Surrogate-model predictions

| formula | symmetry | system | method | long-range migration barrier [eV] |
|---|---|---|---|---|
| SiC | F-43m | vacancy-assisted N on Si sites (with V_Si), q = +3, 3C | surrogate HSE06 | 6.97 |